# Properties predicted by machine learning for possibly hypothetical materials (not calculations)

[ML-DFT (r2SCAN)] intermetallic Y2Rh2Ga(11-1) slab (space group C2/c): surface formation energy = 1.33 J m-2